Estimates, from a fitted model

For each compound: ML-estimated Debye temperature Θ_D [K]; ML-estimated atomic volume [Å³]; ML-estimated bulk modulus [gigapascals]; ML-estimated thermal conductivity [W/(m K)]
Ni4.5Pd0.5As2: 314 12.29 173 11.5
KV2Se2: 236 21.5 39.9 2.82
MnTi2: 427 15.10 129 21.1
V3Ga0.22Sn0.78: 388 14.99 159 5.5
V2P0.75As0.25C: 675 11.30 218 26.4
CeB2 [#216]: 539 12.76 145 32.2
Cu2GeAl: 305 13.90 111 68
AuPb3Y: 139 26.2 61 16.1
Ir3Sr: 197 18.14 170 10.8
ScSiPt: 312 16.27 163 17.1
Ru4Cu3SmO12: 479 10.33 227 5.1
FAl2: 492 14.40 74 28.5
Ca0.08Lu0.92: 171 30.4 43.6 11.9
WCoC2: 533 9.51 320 27.8
ZrBiPd2: 168 18.47 123 8.6
Zr5Ge2.37Ru0.63: 313 19.39 124 6.7